- interface of AlP0.9375As0.0625 with Ga0.75Al0.25P on a (110) GaAs substrate: ML-HSE06 with spin–orbit coupling (remark: this method failed a lab check) band offset CBM(second layer) − CBM(first layer) 0.29 eV
- Na7VO6 (space group P42/nnm), (110)-oriented surface: ML-r²SCAN ionisation energy 3.13 eV